Estimates, from a fitted model

The ML-estimated formation enthalpy of TaCl, for what it's worth, is -0.81 eV/atom.
The ML-estimated highest zone-centre phonon frequency of Cs3Ga4S9H3, for what it's worth, is 1336 cm⁻¹.
The ML-estimated polycrystalline bulk modulus of ScP4, for what it's worth, is 58 GPa.
The ML-estimated static dielectric constant of HoLuO3, for what it's worth, is 19.3.
The ML-estimated melting point of Ti2.2Mn0.8 (P6_3/mmc, No. 194), for what it's worth, is 1200 kelvin.
The ML-estimated Young's modulus of CeCuSi2, for what it's worth, is 180 GPa.
The ML-estimated band gap of K2La2Sb2Te9, for what it's worth, is 0.73 electron volts.
The ML-estimated out-of-plane lattice constant of K3OsCl7 (P4/mbm, No. 127), for what it's worth, is 8.98 ångströms.
The ML-estimated formation enthalpy of Cd0.9Cu0.1O, for what it's worth, is -1.14 eV/atom.
The ML-estimated polycrystalline bulk modulus of La1.96Na0.04C2.931, for what it's worth, is 89 GPa.
The ML-estimated band gap of RbCuZrS2.7Te0.3, for what it's worth, is 1.70 electron volts.
The ML-estimated band gap of Zn0.5Mg0.5WO4, for what it's worth, is 4.01 electron volts.